Machine-learning estimates, not calculations

Mo_Si bound to a nearest-neighbour Si vacancy, q = -2 in SiC (4H) was studied in ML-r2SCAN, where its activation energy for migration equals 3.84 eV. Substitutional sulfur on the oxygen sublattice paired with a missing tin atom in alpha-SnO (space group P4/nmm) was studied in ML-predicted HSE06, where its pair binding energy at total charge -2 equals 0.61 eV. The 0 state of Fe_i in tetragonal ZrO2 was studied in surrogate HSE06, where its migration barrier equals 1.55 eV. Within ML-predicted r2SCAN, Pt on interstitial sites with charge +2 in wurtzite BeO is found to have a migration enthalpy of 1.5 eV. Within surrogate HSE06, the In_Ti-Cu_i complex in anatase TiO2 is found to have an energy gain upon In_Ti(0) + Cu_i(+2) → In_Ti–Cu_i(+2) of 0.26 eV. Br migration by the interstitial mechanism in Cu2O (space group Pn-3m) (cuprite, charge -1) was studied in estimated r2SCAN, where its diffusion barrier equals 0.28 eV. Within surrogate r2SCAN, Si on the Te site paired with a Te vacancy [+2] in ZnTe (zinc-blende) is found to have a migration barrier of 1.34 eV. A single Mn interstitial and Zr at a site normally held by Si side by side in β-Si3N4 (space group P63/m) was studied in surrogate HSE06 (remark: shallow levels aren't counted), where its E_C − ε(+1/0) equals 2.8 eV. Within ML-HSE06, Hf on Si's site next to Lu on Si's site in orthorhombic Si2N2O is found to have a charge-conserving binding energy for Hf_Si(0) + Lu_Si(0) → Hf_Si–Lu_Si(0) of 0.42 eV. Within ML-HSE06, Zr occupying one Si site paired with one Br atom in place of a host O atom at nearest-neighbour distance in α-quartz SiO2 is found to have a binding energy (positive if they attract) (Br_O(+1) + Zr_Si(0) → Br_O–Zr_Si(+1)) of 0.63 eV. A Bi atom occupying a Si site next to a Fe_i interstitial in c-Si was studied in surrogate HSE06, where its energy gain upon Bi_Si(0) + Fe_i(0) → Bi_Si–Fe_i(0) equals 0.09 eV. W occupying one Hf site with the Si_O substitutional defect as its nearest neighbour in monoclinic HfO2 (space group P21/c) was studied in ML-HSE06 (remark: shallow levels aren't counted), where its ε(+6/+4) referenced to the valence band edge equals 2.07 eV. The C_N-K_i pair in cubic BN was studied in ML-estimated HSE06 (remark: shallow levels aren't counted), where its thermodynamic +1/0 level above the valence band equals 0.39 eV. Be on Sn's site next to Y on Sn's site in rutile SnO2 was studied in surrogate HSE06, where its binding energy (positive if they attract) (Fermi level at the conduction band's bottom) equals -0.44 eV. Within ML-estimated HSE06, I in place of one C atom paired with a Co_i interstitial in C (space group Fd-3m) (remark: shallow levels aren't counted) is found to have a ε(+4/+3) − E_V of 0.38 eV. In on La's site next to Zn on La's site in A-La2O3 was studied in estimated HSE06, where its complex binding energy for total charge -5 equals -0.32 eV. Within estimated HSE06, Ta substituting for Ga as a nearest neighbour of a single O atom replacing As in zinc-blende GaAs (space group F-43m) (remark: shallow levels aren't counted) is found to have a position of the +1/0 level above the VBM of 0.99 eV. Within ML-estimated r2SCAN, interstitial Zr in charge state +4 in YOF (space group R-3m) (rhombohedral) is found to have a diffusion barrier of 2.12 eV. Within estimated HSE06, the complex formed by vanadium substituting for Si and Mg substituting for Ge in zinc-blende SiGe (space group F-43m, No. 216) (an ordered alloy) (remark: shallow levels aren't counted) is found to have an acceptor level (0/-1) above Ev of 0.15 eV. Within ML-predicted HSE06, Li on the Al site next to Li in place of one Al atom in α-Al2O3 (space group R-3c) is found to have a fixed-charge binding energy (q = -3) of -0.28 eV. The Fe_Hf-Sn_Hf complex in hafnon, HfSiO4 was studied in ML-HSE06 (remark: shallow levels aren't counted), where its +2/+1 transition level relative to the CBM (downward) equals 7.02 eV. Within ML-predicted HSE06, substitutional Si on the Ga sublattice next to a C atom at an interstitial site in wurtzite GaN (space group P63mc) is found to have a neutral binding energy of 1.28 eV. The Cl_As-Ga_B pair in zinc-blende BAs was studied in ML-predicted HSE06, where its binding energy (Fermi level at the conduction band's bottom) equals 0.73 eV. Within surrogate HSE06, the Li_Ga-F_i pair in beta-Ga2O3 (remark: shallow levels aren't counted) is found to have an energy of the -2/-3 transition above the valence band top of 2.57 eV.